Task: estimate the ML model of a dielectric-dependent hybrid + spin-orbit coupling result for the interface of KTa0.5Sb0.5O3 with LaAl0.5Sc0.5O3 grown on KTaO3(001) (remark: this method failed a lab check).
Answer: Ev(KTa0.5Sb0.5O3) - Ev(LaAl0.5Sc0.5O3) -0.43 eV

Task: estimate the ML model of a dielectric-dependent hybrid + spin-orbit coupling result for the interface of YLuO3 with potassium tantalate grown on BaSnO3(001) (remark: this method failed a lab check).
Answer: Ev(YLuO3) - Ev(KTaO3) 0.18 eV

Task: estimate the ML model of a dielectric-dependent hybrid + spin-orbit coupling result for the interface of SrHf0.5Ti0.5O3 with Sr0.5Ca0.5TiO3 grown on SrTiO3(001) (remark: this method failed a lab check).
Answer: Ev(SrHf0.5Ti0.5O3) - Ev(Sr0.5Ca0.5TiO3) -0.41 eV

Task: estimate the ML model of a dielectric-dependent hybrid + spin-orbit coupling result for the interface of β-AlGaO3 with β-(Al0.75Ga0.25)2O3 grown on β-Ga2O3(010) (remark: this method failed a lab check).
Answer: Ev(β-AlGaO3) - Ev(β-Al1.5Ga0.5O3) 0.13 eV

Q: What does an ML model of a dielectric-dependent hybrid + spin-orbit coupling give for the interface of La0.5Y0.5ScO3 with Ba0.5Ca0.5TiO3 grown on BiScO3(001) (remark: this method failed a lab check)?
A: The Ev(La0.5Y0.5ScO3) - Ev(Ba0.5Ca0.5TiO3) is -0.26 eV.

Q: What does an ML model of a dielectric-dependent hybrid + spin-orbit coupling give for the interface of lanthanum lutetium oxide with Ba0.5Pb0.5HfO3 grown on LaLuO3(001) (remark: this method failed a lab check)?
A: The Ev(LaLuO3) - Ev(Ba0.5Pb0.5HfO3) is 0.03 eV.

Q: What does an ML model of a dielectric-dependent hybrid + spin-orbit coupling give for the interface of Ba0.5Pb0.5SnO3 with lanthanum indate grown on LaScO3(001) (remark: this method failed a lab check)?
A: The Ev(Ba0.5Pb0.5SnO3) - Ev(LaInO3) is -0.12 eV.

Task: estimate the ML model of a dielectric-dependent hybrid + spin-orbit coupling result for the interface of Ca0.5Pb0.5SnO3 with CaZr0.75Ti0.25O3 grown on NdGaO3(001) (remark: this method failed a lab check).
Answer: Ev(Ca0.5Pb0.5SnO3) - Ev(CaZr0.75Ti0.25O3) 1.21 eV